Formula & Functional & Remark & Work of adhesion [J/m²] \\
\hline
BL As4Te3Se3 & ML-r2SCAN+rVV10 & this method failed a lab check & 0.332 \\
BL TiSe & ML-r2SCAN+rVV10 & this method failed a lab check & 0.436 \\
BL GeS2 & ML-r2SCAN+rVV10 & this method failed a lab check & 0.243 \\
BL Pb3As2Te6 & ML-r2SCAN+rVV10 & this method failed a lab check & 0.349 \\
BL Fe3Te4 & ML-r2SCAN+rVV10 & this method failed a lab check & 0.386 \\
BL SeH & ML-r2SCAN+rVV10 & this method failed a lab check & 0.274 \\
BL Sn(OH)2 & ML-r2SCAN+rVV10 & this method failed a lab check & 0.504 \\
BL GeSc2Se4 & ML-r2SCAN+rVV10 & this method failed a lab check & 0.313 \\
bilayer Bi4S3Se3 & ML-r2SCAN+rVV10 & this method failed a lab check & 0.286 \\
bilayer Mn(OH)2 & ML-r2SCAN+rVV10 & this method failed a lab check & 0.568 \\
BL ThS3 & ML-r2SCAN+rVV10 & this method failed a lab check & 0.279 \\
BL TlOBr & ML-r2SCAN+rVV10 & this method failed a lab check & 0.248 \\
BL NbOsSe4 & ML-r2SCAN+rVV10 & this method failed a lab check & 0.366 \\
BL GaGeS & ML-r2SCAN+rVV10 & this method failed a lab check & 0.253 \\
BL Sn2GaTe3 & ML-r2SCAN+rVV10 & this method failed a lab check & 0.349 \\
BL NaCl(H2O)2 & ML-r2SCAN+rVV10 & this method failed a lab check & 0.443 \\
BL MgBr2 & ML-r2SCAN+rVV10 & this method failed a lab check & 0.175 \\
BL AgIO3 & ML-r2SCAN+rVV10 & this method failed a lab check & 0.739 \\
bilayer CrO2F2 & ML-r2SCAN+rVV10 & this method failed a lab check & 0.248 \\
BL CrGeTe3 & ML-r2SCAN+rVV10 & this method failed a lab check & 0.286 \\
BL TaZn2Te3 & ML-r2SCAN+rVV10 & this method failed a lab check & 0.317 \\
BL CuN2S2O6F6 & ML-r2SCAN+rVV10 & this method failed a lab check & 0.172 \\
BL SnI4O12 & ML-r2SCAN+rVV10 & this method failed a lab check & 0.732 \\
2L-Ge2Te5 (SG 15) & ML-r2SCAN+rVV10 & this method failed a lab check & 0.322 \\
bilayer MgCl2 & ML-r2SCAN+rVV10 & this method failed a lab check & 0.168 \\
BL CaBi2S4 & ML-r2SCAN+rVV10 & this method failed a lab check & 0.289 \\
BL ZrTeSe4 & ML-r2SCAN+rVV10 & this method failed a lab check & 0.274 \\
BL AsI3 & ML-r2SCAN+rVV10 & this method failed a lab check & 0.209 \\
BL Sr2FeO3Br & ML-r2SCAN+rVV10 & this method failed a lab check & 0.324 \\
BL SiAs & ML-r2SCAN+rVV10 & this method failed a lab check & 0.257 \\
bilayer Te2Si & ML-r2SCAN+rVV10 & this method failed a lab check & 0.302 \\
BL NbTe2 & ML-r2SCAN+rVV10 & this method failed a lab check & 0.452 \\